Estimated by a model fitted to DFT

With ML-predicted HSE06, we obtain for the Co_i-H_i complex in silicon (remark: shallow levels aren't counted) a thermodynamic charge transition level (+2/0) from the valence band of 0.06 eV.
Calculations on the +2 state of Hf(i) in ZrSiO4 (zircon-type) with ML-predicted HSE06 yield a migration barrier of 0.56 eV.
Calculations on Mn on Hf's site next to Sn on Hf's site in monoclinic HfO2 with estimated HSE06 yield a charge-neutral pair binding energy of 0.05 eV.
With ML-predicted HSE06, we obtain for the Au_C-Zn_Si pair in 3C-SiC an energy lowering upon pairing, Au_C(0) + Zn_Si(-1) → Au_C–Zn_Si(-1) of 2.25 eV.
With surrogate HSE06, we obtain for the first-neighbour pair formed by P at a site normally held by Al and the Fe-on-Al substitution in wurtzite AlN a reaction energy gain for Fe_Al(-1) + P_Al(0) → Fe_Al–P_Al(-1) of 0.6 eV.
Calculations on a complex of Si on the Al sublattice and the Sr_Al substitutional defect at nearest-neighbour separation in sapphire (Al2O3) with surrogate HSE06 yield a fixed-charge binding energy (q = -4) of -0.21 eV.
Calculations on a complex of Si occupying one Ga site and one Cl atom in place of a host P atom at nearest-neighbour separation in zinc-blende GaP in F-43m with surrogate HSE06 yield a binding energy (positive if they attract) (Fermi level at mid-gap) of -0.43 eV.
With ML-HSE06, we obtain for Sc migration by the vacancy mechanism in GaSb in F-43m (zinc-blende, on Ga's site, paired with a vacancy of Ga, charge -3) a rate-limiting migration barrier of 1.96 eV.
Calculations on a sodium interstitial beside a V_Ga vacancy in β-Ga2O3 with ML-estimated HSE06 (remark: shallow levels aren't counted) yield a thermodynamic -1/-2 level above the valence band of 1.73 eV.
Calculations on Re_i carrying total charge 0 in C (diamond-cubic) with estimated r2SCAN yield a diffusion barrier of 3.42 eV.
With ML-estimated HSE06, we obtain for the first-neighbour pair formed by the N_O substitutional defect and the Ag-on-Sn substitution in rutile SnO2 a fixed-charge binding energy (q = +4) of 4.03 eV.
Calculations on Ga on Si's site next to P on O's site in α-quartz SiO2 with ML-predicted HSE06 yield a reaction energy gain for Ga_Si(0) + P_O(+1) → Ga_Si–P_O(+1) of 3.38 eV.
With ML-HSE06, we obtain for a complex of one K atom in place of a host Si atom and substitutional Si on the Hf site at nearest-neighbour separation in hafnon (HfSiO4) a binding energy (positive if they attract) (K_Si(+2) + Si_Hf(+1) → K_Si–Si_Hf(+3)) of 1.79 eV.
With surrogate HSE06, we obtain for an O_S substitution paired with Si replacing a S atom in tungstenite (WS2) in P63/mmc a fixed-charge binding energy (q = -2) of 0.06 eV.
Calculations on the Ge-on-B substitution next to La substituting for B in bulk hexagonal BN with ML-HSE06 yield a complex binding energy, Ge_B(0) + La_B(0) → Ge_B–La_B(0) of 0.59 eV.
Calculations on interstitial Cr beside a vacancy on the Mg site in rock-salt MgO with ML-HSE06 yield a binding energy, neutral complex from neutral partners of 9.65 eV.